# Neural-network predictions for real and hypothetical materials (not simulated directly)

With ML-r²SCAN, we obtain for SmIn₃O₆ [No. 148] an isotopically pure average lattice thermal conductivity at 300 K (r2SCAN, BTE) of 7.8 W m-1 K-1.
With ML-r2SCAN+D3, we obtain for glassy Al₁₁As₈Ge₂₁Te₆₀ (remark: a learned potential made the glass) an estimated Eg excluding tail states of 1.05 eV.